Rough figures, taken from calculations and perturbed at random

Calculations on a complex of nitrogen at an oxygen site and a H_i interstitial in θ-Al2O3 with approximate HSE06 yield a binding energy (positive if they attract) (N_O(-1) + H_i(-1) → N_O–H_i(-2)) of -0.79 eV.